Rough figures, taken from calculations and perturbed at random

Task: estimate the approximate HSE06 result for a complex of a Ti_Hf substitution and a F atom at an interstitial site in monoclinic HfO2 (P21/c) (remark: the host may rearrange around Ti_Hf–F_i(0); Ti_Hf–F_i can rearrange into a lower defect).
Answer: transition level above valence band (0/-1) 1.45 eV